Surrogate-model predictions

orthorhombic Pd2B(101) on rhombohedral zinc hexafluorostannate (01-12) was studied in surrogate r2SCAN+rVV10 (remark: this method failed a lab check: work of separation), where its work of separation equals 0.5 J m⁻².
Within surrogate r2SCAN+rVV10, hexagonal boron nitride (0001) on hexagonal SrCuAs(10-10) is found to have a work of separation of 0.41 J m⁻².
Within surrogate r2SCAN+rVV10, cubic titanium carbide (100) on orthorhombic BaAg2(112) is found to have a work of separation of 1.45 J m⁻².
Within surrogate r2SCAN+rVV10, cubic Mo3Ge(100) on C15 LuIr2(100) is found to have a work of separation of 4.48 J m⁻².